ML estimates

With ML-r²SCAN+rVV10 with HSE06 band edges, we obtain for the point defect H_i in AgTlSe (space group R-3m) (in the growth that favours it most) (remark: further charges may be stable) a defect formation enthalpy with the Fermi energy at midgap of 1.5 eV.
With ML-r2SCAN meta-GGA, we obtain for Sc2PSe (space group R-3m) a ħω_p (r²SCAN) of 4.4 eV.
With ML-r2SCAN meta-GGA, we obtain for MgGe2O5 (space group Cmcm) an estimated band-gap energy of 3.4 eV.
Calculations on Au (001) deposited on ZnF2 (100) with ML-r²SCAN+rVV10 (remark: this method failed a lab check) yield an interface separation energy of 0.4 J/m².
Calculations on the TaPd2/Si (111) interface, with segregated Te with ML-r2SCAN meta-GGA yield an interfacial energy γ of 0.2 J/m².
Calculations on Nb9VO25 (space group I-4) with ML-r2SCAN meta-GGA yield an optical dielectric constant of 5.3.
Calculations on Sr2Ni9Ga (space group Cmmm) with ML-r2SCAN meta-GGA yield a heat of formation of -0.1 eV per atom.
With ML-r²SCAN+rVV10 with HSE06 band edges, we obtain for R32 Ga7Te10(01-12) on Imma Ca3GeO(011) a valence band offset ΔEv (positive if lower in Ca3GeO) of -1.1 eV.
With ML-r²SCAN+rVV10, we obtain for Bi (0001) deposited on NaTaO3 (010) (remark: this method failed a lab check) an interface separation energy of 0.3 J/m².
With ML-r²SCAN+rVV10 with HSE06 band edges, we obtain for Im-3m K(111) on P63/mmc TlInS2(0001) (remark: this method failed a lab check) an electron injection barrier of -0.4 eV.
Calculations on Fe (110) deposited on β-gallia-type Ga2O3 (100) with ML-r²SCAN+rVV10 (remark: this method failed a lab check) yield an interface separation energy of 1.3 J/m².
With ML-r2SCAN meta-GGA, we obtain for the LaMnFeC2 (100) surface (space group I-4m2) a workfunction of 3.1 eV.